Estimated by a model fitted to DFT

Q: What does ML-predicted HSE06 give for a vacancy of Hf next to interstitial Na in monoclinic HfO2 [P21/c] (remark: shallow levels aren't counted)?
A: The (0/-1) CTL below the CBM is 4.15 eV.

Q: What does estimated HSE06 give for Ge on Si's site next to interstitial Be in 3C-SiC [F-43m]?
A: The complex binding energy (Ge$_{\mathrm{Si}}^{0}$ + Be$_{\mathrm{i}}^{0}$ ⇌ (Ge$_{\mathrm{Si}}$-Be$_{\mathrm{i}}$)$^{0}$, positive if bound) is -0.04 eV.